ML-r²SCAN+U gives trigonal F6 Ga1 K1 Mn1 (P312, No. 149) an electron effective mass of 0.60 m0.
ML-r²SCAN gives cubic ordered Ga0.25Al0.75N (P-43m, No. 215) an electron effective mass of 0.32 m0.
ML-r²SCAN+rVV10 predicts that orthorhombic Na1 P1 Sn1 (Pnma, No. 62) has an electron effective mass of 0.35 m0.
ML-r²SCAN+rVV10 predicts that Rb2TiP2 (Ibam) has an electron effective mass of 1.58 m0.
ML-r²SCAN+rVV10 predicts that orthorhombic As2 Mg1 Sr2 (Cmc21, No. 36) has an electron effective mass of 0.36 m0.
ML-r²SCAN+U gives Ba2AgCr2F14 (C2/c) an electron effective mass of 18.4 m0.
ML-r²SCAN+U predicts that Ag2CuScF7 (Imm2) has an electron effective mass of 13.9 m0.
ML-r²SCAN+rVV10 predicts that monoclinic C7H3SbO4Pb (P21/c, No. 14) has an electron effective mass of 2.47 m0.
ML-r²SCAN+U predicts that tetragonal O6 Pb1 Ta2 (P42/mnm, No. 136) has an electron effective mass of 1.81 m0.
ML-r²SCAN gives orthorhombic O2 Tl1 (Pbca, No. 61) an electron effective mass of 0.35 m0.
ML-r²SCAN gives rhombohedral Cu1 O11 Ta2 V2 (R-3m, No. 166) an electron effective mass of 4.2 m0.
ML-r²SCAN predicts that orthorhombic K3 Pa1 S4 (Cmmm, No. 65) has an electron effective mass of 9.6 m0.
ML-r²SCAN+rVV10 predicts that Rb4Si3S8 (Ccce) has an electron effective mass of 1.37 m0.
ML-r²SCAN gives monoclinic Ba2 O11 Pt3 Se1 (Cm, No. 8) an electron effective mass of 2.53 m0.
ML-r²SCAN+rVV10 gives triclinic Ba2 La4 N4 O6 Si1 Sn1 (P-1, No. 2) an electron effective mass of 1.41 m0.
ML-r²SCAN predicts that orthorhombic N1 O3 Rb3 W1 (Pmn21, No. 31) has an electron effective mass of 0.65 m0.